Estimated by a model fitted to DFT

According to ML-HSE06, the nearest-neighbour pair of the Te_N substitutional defect and an empty Al lattice site in wurtzite AlN has a binding energy of the complex formed via Te_N(+1) + v_Al(+1) → Te_N–v_Al(+2) of 5.34 eV. According to ML-estimated HSE06, the Sn-on-Ga substitution next to interstitial Cl in wurtzite GaN (P63mc) has an equilibrium binding energy at the valence band's top of -0.61 eV. According to estimated HSE06, C in place of one O atom paired with a Mn_i interstitial in hexagonal La2O3 has a binding energy (positive if they attract) (C_O(0) + Mn_i(+1) → C_O–Mn_i(+1)) of 1.82 eV. At the ML-predicted HSE06 level, a complex of a S atom occupying a C site and a Ni atom at an interstitial site in 4H-SiC shows a charge-conserving binding energy for S_C(0) + Ni_i(0) → S_C–Ni_i(0) of 1.01 eV.